Estimated by a model fitted to DFT

film of Fm$\bar{3}$m La(100) on P2$_1$/c HfO$_2$(10$\bar{1}$) by ML-estimated r2SCAN+rVV10 (remark: this method failed a lab check: work of separation) => ideal work of separation (W$_{sep}$) 1.72 J m-2
film of Cmcm ScGe(010) on P4$_3$2$_1$2 Cu$_2$S(101) by ML-estimated r2SCAN+rVV10 (remark: this method failed a lab check: work of separation) => ideal work of separation (W$_{sep}$) 1.69 J m-2
film of P4$_1$2$_1$2 TeO$_2$(101) on P$\bar{3}$1m CaSb$_2$O$_6$(11$\bar{2}$0) by ML-estimated r2SCAN+rVV10 => ideal work of separation (W$_{sep}$) 1.17 J m-2
Fm-3m Pd(111) on Fd-3m YPt2(111) by ML-estimated r2SCAN+rVV10 => ideal work of separation (W$_{sep}$) 4.2 J m-2
Cmcm ZrSi2(021) on Im-3m Nb(111) by ML-estimated r2SCAN+rVV10 => ideal work of separation (W$_{sep}$) 4.07 J m-2
film of Pm$\bar{3}$m ScAl$_3$(111) on Cmcm CrB(021) by ML-estimated r2SCAN+rVV10 => ideal work of separation (W$_{sep}$) 4.62 J m-2
film of Pm$\bar{3}$m RuAl(100) on Fd$\bar{3}$m ZnGa$_2$O$_4$(100) by ML-estimated r2SCAN+rVV10 (remark: this method failed a lab check: work of separation) => ideal work of separation (W$_{sep}$) 3.1 J m-2
film of P6/mmm MgB$_2$(0001) on P$\bar{6}$m2 WC(10$\bar{1}$1) by ML-estimated r2SCAN+rVV10 => ideal work of separation (W$_{sep}$) 4.94 J m-2
Fm-3m Co2FeAl(111) on Pm-3m PrB6(111) by ML-estimated r2SCAN+rVV10 => ideal work of separation (W$_{sep}$) 3.07 J m-2
film of Pm$\bar{3}$m YPt$_3$(110) on C2/m BiSe$_2$(100) by ML-estimated r2SCAN+rVV10 (remark: this method failed a lab check: work of separation) => ideal work of separation (W$_{sep}$) 2.61 J m-2
film of Na(110) on RhSi(110) by ML-estimated r2SCAN+rVV10 (remark: this method has passed no lab check, and failed one on pairs that react) => separation work 1.59 J m-2
film of Pm$\bar{3}$m TbHg(100) on I$\bar{4}$2d MgGeP$_2$(001) by ML-estimated r2SCAN+rVV10 (remark: this method failed a lab check: work of separation) => ideal work of separation (W$_{sep}$) 2.94 J m-2